Neither calculated nor measured, every value below is a machine-learned model's estimate of what the named method would find. Some random noise has been added.

For Mg on Ge's site next to interstitial Cr in diamond-cubic Ge (Fd-3m), the association energy (neutral defects, > 0 is attractive) expected from ML-predicted hybrid DFT (HSE06) is 1.69 eV.
The work of separation after relaxation that ML-predicted r2SCAN+rVV10 assigns to the Nb(110)/Ta-terminated TaN(0001) (tungsten carbide structure) boundary decorated with H at a dose of 1.3e15 cm^-2 (remark: this method has passed no lab check, and failed one on pairs that react) is about 3.0 J/m^2.
The ML-predicted DFT (r2SCAN) value of the segregation energy (minimum dopant energy over interface sites minus its energy within the semiconductor) for interstitial Mn at the plane of contact between Ni3Ge and Si(110) (remark: an idealized interface) is -2.27 eV.
The ML-predicted DFT (r2SCAN) value of the film-substrate work of separation (including relaxation, with the impurity remaining on the surface where it is more stable) for an overlayer of Ag(001) on Ta2B(101) (CuAl2 type) with 9.9e14 Zr atoms per square centimetre at the buried interface (remark: not checked against measurements) is 2.21 J/m^2.
The ML-predicted hybrid DFT (HSE06) value of the complex binding energy for neutral pair from neutral constituents (energy released on pairing) for the (Ag_{Si}–Y_{Ge}) defect complex in zinc-blende Si0.5Ge0.5 (F-43m, No. 216, modeled as an ordered alloy) is 1.88 eV.
The table lists the ML-predicted DFT (r2SCAN) energy of segregation (dopant at the optimal interface site minus dopant in the semiconductor) for one B atom in an interstitial position at the buried interface of SrGe-covered Si(110) (remark: an idealized interface) as about -3.1 eV.
Estimated separation energy per unit area (after relaxation, impurity kept on the side that minimizes the energy) for the interface between Mo(110) and Na2O(111) (antifluorite type) containing Cl at 12.5 atoms per nm² (remark: this method failed a lab check: a work of adhesion's change between two substrates) (ML-predicted r2SCAN+rVV10): 0.8 J/m^2.
Question: For interstitial Mo placed at the LaSi (FeB type)-on-SiGe(001) interface (remark: an idealized interface), what is the interfacial segregation energy (energy at the preferred interface site, taking the semiconductor interior as zero) in ML-predicted DFT (r2SCAN)? Answer: about -0.4 eV.
Turning to the Ag(001)/Si-terminated V3Si(111) (A15 type) stack with 2.6e14 atoms/cm² of O between the layers (remark: this method has passed no lab check, and failed one on pairs that react), the ML-predicted r2SCAN+rVV10 work of separation after relaxation amounts to 1.6 J/m^2.
System: a pair made of Ag in an interstitial position and a Ba atom occupying a Si lattice site in zinc-blende SiGe (ordered alloy phase); functional: ML-predicted hybrid DFT (HSE06); binding energy of the complex for neutral pair from neutral constituents (isolated defects minus complex): 2.4 eV.
ML-predicted DFT (r2SCAN) predicts the segregation energy for a single B interstitial at the interface that Si(001) forms with CaGe (CrB type) (remark: an idealized interface) to be about -3.03 eV.
The ML-predicted DFT (r2SCAN) value of the interfacial work of separation for Cu(111)/Mo2N(001) (anti-anatase type) with 4.6e14 atoms/cm² of H between film and substrate (remark: not checked against measurements) is 2.1 J/m^2.
The predicted work of separation (relaxed, with the impurity staying on whichever surface gives the lower energy) for the Hf(0001)/CoSi(001) (FeSi type) interface after the addition of B impurities at 1.0e15 cm⁻² (remark: not checked against measurements), using ML-predicted DFT (r2SCAN), is 3.0 J/m^2.
